Estimates for ideal, clean interfaces

crystal & functional & ideal work of separation [J m⁻²] \\
\hline
P4/mmm FeNi (001) grown on Pm-3m LaZn (100) & ML-r²SCAN+rVV10 & 3.31 \\